Surrogate-model predictions

SiC(100) (F4̄3m)/tetragonal Ba₂SnO₄(001); estimated r²SCAN+rVV10; separation work 2.22 J m-2
tetragonal Fe₂B(101)/tetragonal Ta₂Se(001); estimated r²SCAN+rVV10; separation work 0.98 J m-2
orthorhombic TiGe₂(010)/orthorhombic Zr₃AlN(001); estimated r²SCAN+rVV10; separation work 2.59 J m-2
hexagonal Zr₅Si₃(0001)/cubic Co₂MnGa(111); estimated r²SCAN+rVV10; separation work 4.33 J m-2
Cmcm YGe3(001) on Fm-3m VN(100); estimated r²SCAN+rVV10; separation work 1.44 J m-2
P213 CoSi(110) on P42/mnm IrO2(100); estimated r²SCAN+rVV10; separation work 3.7 J m-2
P42/nmc ZrO2(001) on Amm2 KNbO3(100); estimated r²SCAN+rVV10; separation work 0.68 J m-2
Al(111) on SrO(110) (rock salt structure); estimated r²SCAN+rVV10 (remark: this method failed a lab check: a work of adhesion's change between two substrates); ideal work of separation (W_sep) 1.61 J m-2
cubic Co(110)/monoclinic Ni₃Sn₄(100); estimated r²SCAN+rVV10; separation work 3.42 J m-2
rhombohedral SrSn₂As₂(0001)/orthorhombic Cu₃AsS₄(010); estimated r²SCAN+rVV10 (remark: this method failed a lab check: work of separation); separation work 0.41 J m-2
rhombohedral Ni₃Se₂(101̄1)/cubic LaCd(110); estimated r²SCAN+rVV10; separation work 1.95 J m-2
tetragonal IrO₂(110)/cubic ScPt(110); estimated r²SCAN+rVV10; separation work 4.12 J m-2
tetragonal MnPt(110)/hexagonal Er(101̄0); estimated r²SCAN+rVV10; separation work 3.48 J m-2
tetragonal InBi(001)/tetragonal AuI(001); estimated r²SCAN+rVV10 (remark: this method failed a lab check: work of separation); separation work 0.21 J m-2
P21/m ZrTe3(001) on P63/mmc Re(0001); estimated r²SCAN+rVV10; separation work 1.75 J m-2
Pm-3m LaZn(110) on P4/nmm Ta2Se(001); estimated r²SCAN+rVV10; separation work 1.13 J m-2
orthorhombic RuAl₂(001)/orthorhombic Ca₂Si(001); estimated r²SCAN+rVV10; separation work 1.81 J m-2
cubic FeNi₃(100)/trigonal BaMg₂Bi₂(0001); estimated r²SCAN+rVV10 (remark: this method failed a lab check: work of separation); separation work 1.84 J m-2
cubic TiC(100)/tetragonal NbTe₄(100); estimated r²SCAN+rVV10; separation work 0.54 J m-2
V(110) coating on CuAl2-structured W₂B(101); estimated r²SCAN+rVV10 (remark: this method has passed no lab check, and failed one on pairs that react); ideal work of separation (W_sep) 5.65 J m-2
orthorhombic LaYO₃(001)/tetragonal LaSF(001); estimated r²SCAN+rVV10; separation work 0.84 J m-2
monoclinic Cu₂GeSe₃(010)/orthorhombic Ca₃VN₃(001); estimated r²SCAN+rVV10; separation work 1.66 J m-2
cubic YNiBi(110)/tetragonal Sr₂TiO₄(001); estimated r²SCAN+rVV10; separation work 0.99 J m-2
cubic Fe(110)/cubic Na₂Se(111); estimated r²SCAN+rVV10 (remark: this method failed a lab check: work of separation); separation work 0.43 J m-2
Fm-3m SrF2(110) on Pna21 BiInO3(010); estimated r²SCAN+rVV10; separation work 0.85 J m-2
cubic Rh₂P(100)/hexagonal Sc₅Si₃(101̄0); estimated r²SCAN+rVV10; separation work 4.76 J m-2
tetragonal NbAs(101)/orthorhombic PdSi(111); estimated r²SCAN+rVV10; separation work 2.92 J m-2
Pd(001) coating on Pb-terminated tetragonal perovskite-structured PbTiO₃(100); estimated r²SCAN+rVV10 (remark: this method failed a lab check: a work of adhesion's change between two substrates); ideal work of separation (W_sep) 1.18 J m-2
cubic YRh₂(110)/hexagonal Co(101̄0); estimated r²SCAN+rVV10; separation work 3.36 J m-2
P63/mcm Zr5Si3(10-10) on P-6m2 MoP(0001); estimated r²SCAN+rVV10; separation work 4.81 J m-2
orthorhombic Ag₂BaSnS₄(001)/tetragonal CdSnP₂(110); estimated r²SCAN+rVV10; separation work 0.47 J m-2
tetragonal W₂B(001)/cubic Ir(110); estimated r²SCAN+rVV10; separation work 6.46 J m-2